{"compound": "Si(111)–MoNi₃ interface, with interfacial Se", "method": "ML-r²SCAN", "interface energy per unit area [J/m2]": -0.3}
{"compound": "Pb₂TeO₆", "space_group": "P3̄1c, trigonal", "method": "ML-r2SCAN+U and HSE06", "εs": 25}
{"compound": "NaNpF₆", "space_group": "Fm3̄m, cubic", "method": "ML-r²SCAN", "εs": 4.6}
{"compound": "a-Sn₀.₅₉Ge₀.₂₈In₀.₁₃Ox", "method": "ML-r2SCAN+rVV10", "remark": "a learned potential made the glass", "mass density ρm [g/cc]": 6.0}
{"compound": "Cs₂LiP₃O₉", "space_group": "P6₃/m, hexagonal", "method": "ML-r²SCAN", "electronic contribution to the dielectric constant from r2SCAN": 2.4}
{"compound": "YScGeTe₄", "space_group": "C2/m, monoclinic", "method": "ML-r²SCAN", "shear elastic modulus [GPa]": 22}
{"compound": "GdCuOS", "space_group": "P4/nmm", "method": "ML-rev-vdW-DF2", "estimated band-gap energy [eV]": 1.5}
{"compound": "Hf₇TcO₁₆", "space_group": "Fm3̄m, cubic", "method": "ML-HSE06", "estimated band-gap energy [eV]": 3.4}
{"compound": "GaS monolayer on a ZrSiTe electrode", "method": "ML-r2SCAN+rVV10", "unrelaxed interfacial cleavage energy [J/m2]": 0.2}
{"compound": "InₓAl₁₋ₓAs (x = 0.5)/InₓAl₁₋ₓP (x = 0.625) interface, (001) orientation, at the in-plane lattice constant of In₀.₀₆₂₅Ga₀.₉₃₇₅As", "method": "ML-HSE06 + SOC", "remark": "this method failed a lab check", "conduction-band offset (In₀.₆₂₅Al₀.₃₇₅P minus In₀.₅Al₀.₅As) [eV]": 0.2}
{"compound": "Sr₂Mg₄Si₅H₂O₁₇", "space_group": "P3m1, trigonal", "method": "ML-r²SCAN", "shear elastic modulus [GPa]": 59}
{"compound": "RaBa₃O₄", "space_group": "Pm3̄m, cubic", "system": "O vacancy", "method": "ML-r2SCAN with HSE06 band edges", "remark": "further charges may be stable", "ε(0/-) − Ev [eV]": 3.5}
{"compound": "Ba₄Bi₂O₉", "space_group": "P6₃/mmc, hexagonal", "system": "(101̄0) surface plane", "method": "ML-r2SCAN+D4", "ionization energy [eV]": 4.2}
{"compound": "In₀.₆₈₇₅Al₀.₀₆₂₅Ga₀.₂₅As/InₓGa₁₋ₓP (x = 0.3125) interface, (110) orientation, at the in-plane lattice constant of GaAs", "method": "ML-HSE06 + SOC", "remark": "this method failed a lab check", "valence-band offset (In₀.₆₈₇₅Al₀.₀₆₂₅Ga₀.₂₅As minus In₀.₃₁₂₅Ga₀.₆₈₇₅P) [eV]": 0.7}
{"compound": "a-Sr–Sn–Sb–Se (13 at.% Sr, 5 at.% Sn, 35 at.% Sb and 47 at.% Se)", "method": "ML-r2SCAN+rVV10", "remark": "a learned potential made the glass", "Young's modulus of elasticity [GPa]": 24}
{"compound": "amorphous Nb36Ta30Ti19Bi15 oxide", "method": "ML-r2SCAN+rVV10", "remark": "a learned potential made the glass", "mass density ρm [g/cc]": 6.0}